Neither calculated nor measured, every value below is a machine-learned model's estimate of what the named method would find. Some random noise has been added.

The segregation energy per atom (most stable interface position minus a position inside the semiconductor) that surrogate r2SCAN assigns to the Hf interstitial at the interface of Si(110) with an overlayer of Er (remark: an idealized interface) is -2.2 eV.
Based on surrogate r2SCAN, the interface segregation energy for K on Si(111) with an interstitial Co atom at the interface (remark: an idealized interface) is estimated at -1.2 eV.
For the Cl_i defect where Zr2Si meets SiGe(110) (remark: an idealized interface), we find the surrogate r2SCAN minimum segregation energy (interface minus semiconductor interior, at the most favourable site) to be -2.7 eV.
For a single Zn interstitial sitting between the Ti3Sb film and the Si(001) surface (remark: an idealized interface), the dopant segregation energy expected from surrogate r2SCAN is -1.0 eV.
For an interface between Mo2C and SiGe(001) containing substitutional Ga (remark: an idealized interface), the surrogate r2SCAN interfacial segregation energy is -0.8 eV.
System: an interface between Ru and Si(110) containing one Ge atom in place of a host Si atom (remark: an idealized interface); functional: surrogate r2SCAN; energy of segregation (dopant at the optimal interface site minus dopant in the semiconductor): -0.20 eV.
Turning to interstitial Mo at the buried interface of WSi2 (MoSi2 type)-covered SiGe(001) (remark: an idealized interface), the surrogate r2SCAN best-site segregation energy (interface minus semiconductor interior) amounts to -2.4 eV.
Within surrogate r2SCAN, the segregation energy (final minus initial energy as the dopant leaves the semiconductor interior for the best interface site) for Al occupying one Si site at the buried interface of Yb-covered Si(001) (remark: an idealized interface) comes to about -1.58 eV.
Evaluating the bulk-to-interface segregation energy for the YIr/Si(001) interface with the Zn-on-Si substitution (remark: an idealized interface) with surrogate r2SCAN gives about -1.7 eV.
